Estimates, from a fitted model

ML-estimated θ_D [K]
Ni6W6N is 410
Sr2Mo3(AsO)2 is 300
Be3Al2Mo6O18 is 630
NaSb2 is 180
ZrMoN is 540
BaC5 is 410
Rb6FeS4 (P63mc) is 170
Cr2Se is 290
Sr3Ca5Ru5O18 is 430
Pd2MnAl is 280
CaCoGe3 is 310
Ru0.65Rh0.35Sb2 is 310
Ba2Fe4P3O6 is 370
NaGeAs2 is 220
Cu2LaAl2Se2O4 is 360
Fe0.69Ni0.31 is 390
Tc0.4Mo0.6 is 380
CsCd4Ga5Se12 is 190
CeZrIr is 180
ZrGeRu2 is 430
EuPd2Si1.37Ge0.63 (I4/mmm) is 250
HfPPd2 is 230
YbRu is 210